the MgN₂H₆Cl₂ (101) surface (#74) was studied in ML-r2SCAN+rVV10, where its E_vac − E_VBM equals 6.79 eV. Within ML-r2SCAN+rVV10, the AlCuSe₂ (001) surface (#122) is found to have an E_vac − E_VBM of 5.53 eV. the BaXeF₈ (101) surface (#89) was studied in ML-r2SCAN+rVV10, where its E_vac − E_VBM equals 8.83 eV. the Pt₂AlPO₈ (110) surface (#122) was studied in ML-DFT (r2SCAN), where its E_vac − E_VBM equals 7.34 eV. Within ML-DFT (r2SCAN), the Sc₃Cs₅F₁₄ (001) surface (#128) is found to have an E_vac − E_VBM of 6.67 eV. the Sn₃In₃Ir₄Zr₄Sc₃Sb₄ (201̄) surface (#5) was studied in ML-DFT (r2SCAN), where its E_vac − E_VBM equals 4.05 eV. Within ML-r2SCAN+rVV10, the OsSeS (210) surface (#198) is found to have an E_vac − E_VBM of 5.08 eV. The (20-1) surface of Li4In6Se11 (C2) was studied in ML-r2SCAN+rVV10, where its E_vac − E_VBM equals 5.89 eV. Within ML-DFT (r2SCAN), the P₂Se₂O₉ (101̄) surface (#9) is found to have an E_vac − E_VBM of 7.92 eV. the Mg₂Li₂O₃ (0001) surface (#166) was studied in ML-DFT (r2SCAN), where its E_vac − E_VBM equals 3.59 eV. Within ML-DFT (r2SCAN), the Be₆MgC₂N₂ (0001) surface (#166) is found to have an E_vac − E_VBM of 3.38 eV. The (0001) surface of Bi3Ga3W2Se13 (P312) was studied in ML-r2SCAN+rVV10, where its E_vac − E_VBM equals 5.00 eV. Within ML-r2SCAN+U, the Ni₂In₃Ti₂YO₁₂ (110) surface (#31) is found to have an E_vac − E_VBM of 5.84 eV. Within ML-r2SCAN+rVV10, the (023) surface of CuMn2O4 (P-1) is found to have an E_vac − E_VBM of 5.39 eV. the Sn₇CaBa₈O₁₆ (111̄) surface (#1) was studied in ML-DFT (r2SCAN), where its E_vac − E_VBM equals 3.42 eV. the AlInAg₂Te₄ (001) surface (#121) was studied in ML-r2SCAN+rVV10, where its E_vac − E_VBM equals 5.04 eV. the K₂CeP₂O₈ (100) surface (#14) was studied in ML-DFT (r2SCAN), where its E_vac − E_VBM equals 5.79 eV. Within ML-DFT (r2SCAN), the SnAlCl₅ (102̄) surface (#14) is found to have an E_vac − E_VBM of 7.51 eV. the Ag₃Pr₅O₁₃ (112̄0) surface (#176) was studied in ML-DFT (r2SCAN) (remark: 4f levels left out), where its E_vac − E_VBM equals 4.71 eV. the MoSnLi₂O₆ (011̄) surface (#2) was studied in ML-r2SCAN+U+rVV10, where its E_vac − E_VBM equals 7.27 eV. the ZrMgBaTe₄ (100) surface (#82) was studied in ML-DFT (r2SCAN), where its E_vac − E_VBM equals 5.76 eV. Within ML-r2SCAN+U, the NiLa₂O₄ (001) surface (#139) is found to have an E_vac − E_VBM of 4.08 eV. Within ML-r2SCAN+rVV10, the Zn₃As₄Se₇S₂ (112̄) surface (#12) is found to have an E_vac − E_VBM of 5.39 eV. the Al₃CuTeS₄ (110) surface (#1) was studied in ML-r2SCAN+rVV10, where its E_vac − E_VBM equals 5.75 eV.